Estimates for ideal, clean interfaces

When I4/mcm Nb5Ge3(110) on P42/mnm MoO2(001) is calculated with estimated r²SCAN+rVV10, the interfacial work of separation is 3.19 J/m2.
We ran estimated r²SCAN+rVV10 on CrB-type NiB(111) on cubic ThN(111) and found that its interfacial work of separation is 3.82 J/m2.
When Fm-3m Rh(100) on Fd-3m ZrMo2(111) is calculated with estimated r²SCAN+rVV10, the interfacial work of separation is 6.04 J/m2.
When cubic Li<sub>3</sub>Sb(111) on fluorite ThO<sub>2</sub>(111) is calculated with estimated r²SCAN+rVV10, the interfacial work of separation is 0.62 J/m2.
When C2/m Pt3Si(11-1) on P4/mmm NbRu(101) is calculated with estimated r²SCAN+rVV10, the interfacial work of separation is 4.52 J/m2.
We ran estimated r²SCAN+rVV10 on orthorhombic YGe(010) on cubic InP(110) (remark: this method failed a lab check: work of separation) and found that its interfacial work of separation is 1.54 J/m2.
We ran estimated r²SCAN+rVV10 on Sc(0001) on B-ended Mo2B(001) (CuAl2 structure) (remark: this method has passed no lab check, and failed one on pairs that react) and found that its interfacial work of separation is 4.2 J/m2.
When rhombohedral InSe(0001) on orthorhombic BaZnOS(110) is calculated with estimated r²SCAN+rVV10, the interfacial work of separation is 0.43 J/m2.
When CsCl-type TlCl(110) on orthorhombic V<sub>2</sub>MoO<sub>8</sub>(010) is calculated with estimated r²SCAN+rVV10, the interfacial work of separation is 0.61 J/m2.
When Sn-terminated Zr<sub>2</sub>SnC(0001) with a Rh(111) overlayer is calculated with estimated r²SCAN+rVV10 (remark: this method has passed no lab check, and failed one on pairs that react), the interfacial work of separation is 3.77 J/m2.
We ran estimated r²SCAN+rVV10 on orthorhombic Pt<sub>2</sub>Ge<sub>3</sub>(100) on monoclinic BeP<sub>2</sub>(11-1) (remark: this method failed a lab check: work of separation) and found that its interfacial work of separation is 1.77 J/m2.
When tetragonal Sr<sub>2</sub>ZnN<sub>2</sub>(001) on orthorhombic Sr<sub>2</sub>Nb<sub>2</sub>O<sub>7</sub>(010) is calculated with estimated r²SCAN+rVV10, the interfacial work of separation is 1.12 J/m2.
We ran estimated r²SCAN+rVV10 on cubic ZrRu(110) on ε-Cu<sub>15</sub>Si<sub>4</sub>(100) and found that its interfacial work of separation is 3.82 J/m2.
We ran estimated r²SCAN+rVV10 on Fm-3m Fe3Al(100) on P-6m2 InSe(0001) (remark: this method failed a lab check: work of separation) and found that its interfacial work of separation is 1.7 J/m2.
When Rh(001) on V2C(111) (ζ-Fe2N structure) is calculated with estimated r²SCAN+rVV10 (remark: this method has passed no lab check, and failed one on pairs that react), the interfacial work of separation is 5.06 J/m2.
We ran estimated r²SCAN+rVV10 on monoclinic LaTaO<sub>4</sub>(001) on trigonal SrMg<sub>2</sub>Bi<sub>2</sub>(10-11) and found that its interfacial work of separation is 0.99 J/m2.